A fitted model's guesses for materials that may not exist (not calculations).

ML-HSE06 with spin–orbit coupling run on InP₀.₂₅As₀.₇₅–In₀.₈₁₂₅Ga₀.₁₈₇₅P₀.₇₅Sb₀.₂₅ heterointerface grown on In₀.₈₇₅Al₀.₁₂₅As(001) (remark: this method failed a lab check) finished: conduction band offset Ec(In₀.₈₁₂₅Ga₀.₁₈₇₅P₀.₇₅Sb₀.₂₅) − Ec(InAs₀.₇₅P₀.₂₅) = 0.31 eV
ML-r²SCAN+rVV10 with HSE06 band edges run on cubic Cu₃NbSe₄(100)/cubic CdSe(110) stack, fit 3 finished: valence band offset Ev(Cu₃NbSe₄) − Ev(CdSe) = 0.49 eV
ML-r²SCAN+rVV10 run on Rh(111) contact to 1L Bi₂Te₃ finished: unrelaxed work of adhesion = 1.89 J m⁻²
ML-DFT-HSE06 run on BaRb₂S₂ [P1̄, triclinic] finished: estimated Eg = 3.21 eV
ML-r²SCAN+rVV10 run on Se₂TeZn₃ [P4/mmm, tetragonal] finished: estimated Eg = 0.31 eV
ML-HSE06 with spin–orbit coupling run on Al₀.₈₁₂₅In₀.₁₈₇₅Sb–Mg₀.₁₈₇₅Cd₀.₈₁₂₅Se heterointerface grown on GaSb(001) (remark: this method failed a lab check) finished: valence band offset Ev(In₀.₁₈₇₅Al₀.₈₁₂₅Sb) − Ev(Cd₀.₈₁₂₅Mg₀.₁₈₇₅Se) = 1.43 eV
ML-r²SCAN+rVV10 run on C11H8Cl2N2O2 [P-1] (remark: without LO-TO splitting) finished: highest optical phonon frequency at Γ = 3172 cm-1
ML-r²SCAN+rVV10 run on Sc₅Sn₃Ta [P6₃/mcm, hexagonal], (0001) surface finished: E_vac − EF = 3.24 eV